Estimates, from a fitted model

Columns: ML-estimated C_12 [GPa]; ML-estimated volume per atom [Å³]; ML-estimated energy of formation [eV per atom]; ML-estimated total thermal conductivity [W/(m K)]; ML-estimated melting point [K]
AlCr 62, 13.5, -0.16, 20.9, 1687
Eu4As2Se 12, 30, -1.6, 1.59, 1755
P63/mmc Co12EuO19 150, 9.3, -1.4, 8.1, 1648
MoEu6O12 90, 14.0, -3.2, 2.61, 2161
P6/mmm Ga2Ta 100, 16.9, -0.20, 15.1, 1510
Zn0.666Fe0.074Co0.18Ba0.08Al1.99O4 160, 9.7, -3.0, 5.9, 1959
Fe0.8Mn0.2 110, 12.0, 0.01, 27.9, 1577
PdCl 34, 20, -0.47, 5.7, 723
YS2 52, 20, -2.0, 2.88, 1764
YNa3Sb2Se8 19, 28, -0.9, 0.68, 870
YFe 47, 21, -0.05, 10.7, 1405
Nb2ZnPb3O9 80, 13.5, -2.1, 1.23, 1418
AlCsS2 11, 30, -1.6, 1.49, 1284
Pt0.2Mn0.8 100, 13.9, -0.27, 16.3, 1662
Al4Zr 59, 17.4, -0.42, 26.9, 1548
Co3As2 110, 13.0, -0.24, 4.81, 1281
Fe0.54Ni3.46 150, 11.0, -0.07, 115, 1637
Pb2Fe3YO8 110, 12.8, -2.0, 2.91, 1474
ordered Si0.25Sn0.75O2 150, 11.0, -2.2, 26.3, 1864
Ga2CoS4 40, 19.9, -0.8, 4.81, 1382
F0.06Cd0.94 43, 21, -0.14, 48.9, 577
Mn0.9Ni0.1 65, 12.8, -0.09, 11.1, 1417
Ag0.87Au0.13 100, 17.0, -0.03, 308, 1192
SiMo2Ga8 72, 17.0, -0.18, 4.54, 1150
In2B 50, 18.6, 0.10, 37.6, 786
P213 LiClO3 16, 12.7, -0.77, 1.64, 501
Nb0.8Fe0.2 140, 16.6, -0.03, 23.4, 1850
CrPtLa 61, 21, -0.65, 3.34, 1559
Cd0.018H2Mg0.982O2 43, 8.2, -1.9, 14.4, 1014
Co4O 130, 10.9, -0.34, 17.6, 1501
Te0.7Rh0.3 59, 23, -0.41, 10.2, 1340
Ni3Zn 140, 11.5, -0.17, 63, 1381